Wherever a method is named below, the value is a machine-learned estimate of what it would give, not a calculation or measurement. Some random noise has been added.

At the estimated hybrid DFT (HSE06) level, the binding energy (positive if they attract) (between neutral defects) for substitutional beryllium on the germanium site neighboring substitutional zinc on the germanium site in zinc-blende SiGe (chemically ordered alloy) is about 0.6 eV.
For a system consisting of a pair made of a Na substitutional and a Ca substitutional in Ge, the estimated hybrid DFT (HSE06) complex binding energy (energy released on pairing) for neutral defects is 2.8 eV.
We consider the Fe–Hf complex (Fe_i–Hf_i) in α-Ge, for which the estimated hybrid DFT (HSE06) pair binding energy (neutral defects, isolated defects minus complex) is 1.81 eV.
Within estimated hybrid DFT (HSE06), the binding energy of the complex (neutral defects, positive = bound) for Hf_Si-Tiᵢ in diamond cubic Si (Fd3̄m, cubic) comes to 1.3 eV.
Question: For the platinum interstitial attached to the dopant-decorated vacancy SbV in diamond-cubic germanium, what is the neutral-interstitial binding energy in estimated hybrid DFT (HSE06)? Answer: 3.5 eV.
Next is the Mn_i defect held at a vacant site bordered by four Ga in substitutional positions in diamond cubic Si, where estimated hybrid DFT (HSE06) puts the neutral-interstitial binding energy at 2.23 eV.
The value we adopt for the estimated hybrid DFT (HSE06) binding energy for neutral pair from neutral constituents (positive means attraction) of a Mo–Cd defect pair (Mo_{Ge}–Cd_{Ge}) in α-Ge is 0.3 eV.
In the case of a single platinum interstitial trapped by a cluster of two Te substituted next to a vacancy in α-Ge, the interstitial binding energy (relative to the existing neutral cluster and a distant neutral interstitial, positive if bound) from estimated hybrid DFT (HSE06) is 2.19 eV.
